Neural-network predictions (not calculations).

Calculations on La3AlN in Pm-3m with ML-r²SCAN, quasi-harmonic to first order yield a mean linear thermal expansion coefficient at 300 K from r2SCAN of 8.1 ppm/°C.